* Ir (space group Fm-3m), dilute Sc dopant: ML-r²SCAN dissolution energy from the elemental solute -2.41 eV
* Sr<sub>3</sub>Pb<sub>2</sub>Be<sub>4</sub>Ti<sub>4</sub>O<sub>17</sub> (space group C2): ML-r²SCAN estimated energy gap 2.61 eV
* Mg2Zn3Ga3Ir8 (space group Imm2): ML-r²SCAN shear elastic modulus 102 GPa
* SrMg<sub>6</sub>Ga<sub>2</sub> (space group P4/mmm), neutral vacant gallium site, Ga-rich growth conditions: ML-r²SCAN E<sub>form</sub> 1.43 eV
* ordered KTe<sub>0.5</sub>Se<sub>1.5</sub> (space group P2<sub>1</sub>3): ML-r2SCAN+rVV10 estimated energy gap 2.13 eV
* La<sub>18</sub>H<sub>32</sub>CuN<sub>2</sub>O<sub>8</sub>P<sub>2</sub> (space group P-1): ML-r2SCAN+rVV10 average electron effective mass 4.9 m0
* ordered GaTe<sub>0.75</sub>S<sub>0.25</sub> (space group P6<sub>3</sub>mc): ML-r2SCAN+rVV10 compression modulus 28.0 GPa
* Ba<sub>4</sub>Al<sub>16</sub>InCo<sub>4</sub>Si<sub>7</sub> (space group P4/mmm): ML-r²SCAN shear elastic modulus 52 GPa
* monolayer SnO on Au(100): ML-r2SCAN+rVV10 with HSE06 band edges (remark: this method failed a lab check) Φ<sub>Bn</sub> 1.57 eV
* SiMo<sub>2</sub>O<sub>8</sub>(001) surface (space group C2/c), from the bulk band edges: ML-HSE E<sub>vac</sub> − E<sub>VBM</sub> 9.51 eV
* Ca<sub>5</sub>Si<sub>7</sub>Mo<sub>7</sub>C<sub>2</sub> (space group Ccce): ML-r²SCAN resistivity ρ at 300 K 117 uOhm cm
* CoSn<sub>2</sub>/AlGaN<sub>2</sub>(10-10): ML-r2SCAN with HSE06 band edges (remark: this method failed a lab check) Φ<sub>Bn</sub> 1.99 eV
* Er<sub>2</sub>MgSe<sub>4</sub> spinel, substitutional zinc impurity at the magnesium site: ML-HSE (remark: further charges may be stable; 4f levels left out) ε(0/-) − E<sub>v</sub> 2.65 eV
* K<sub>3</sub>HgNi<sub>2</sub>F<sub>9</sub>(100) surface (space group C2/m): ML-r2SCAN+U surface energy per unit area 0.48 J/m2
* LaRu<sub>2</sub>B<sub>2</sub>(010) surface (space group Fddd): ML-r²SCAN vacuum work function 3.90 eV
* Si0.125Ge0.875/ZnS0.375Se0.625 on GaAs(110): ML-HSE06 with spin–orbit coupling (remark: this method failed a lab check) valence-band offset (first layer minus the second layer) 1.67 eV
* amorphous La49Si46Sr5 oxynitride with 40% N: an ML model of a learned potential mass per unit volume 4.91 g/cm^3
* cotunnite-type BaH<sub>2</sub>(001) covered by hexagonal Na<sub>3</sub>P(0001): ML-r2SCAN+rVV10 with HSE06 band edges valence-band offset (film minus the substrate) 1.61 eV
* CaHg<sub>2</sub>Se<sub>3</sub>(010) surface (space group Imm2), from the bulk band edges: ML-HSE E<sub>vac</sub> − E<sub>VBM</sub> 6.34 eV
* GeMoSe<sub>5</sub> (space group P1): ML-r2SCAN+rVV10 compression modulus 25.8 GPa
* amorphous magnesium scandium silicon oxide (Sc/(Mg+Sc+Si) = 0.22, Si/(Mg+Sc+Si) = 0.2): an ML model of a learned potential mass per unit volume 3.11 g/cm^3
* MnTiSe3 (space group R3c): ML-r2SCAN+U and HSE06 static dielectric constant 41.7
* TaIr<sub>3</sub>/ZnTe(001): ML-r2SCAN with HSE06 band edges (remark: this method failed a lab check) Φ<sub>Bn</sub> 1.49 eV
* Cu<sub>3</sub>NbSe<sub>2</sub>S<sub>2</sub> (space group Cmm2), substitutional titanium impurity at the niobium site: ML-DD-RSH-CAM (remark: further charges may be stable) ε(0/-) − E<sub>v</sub> 0.55 eV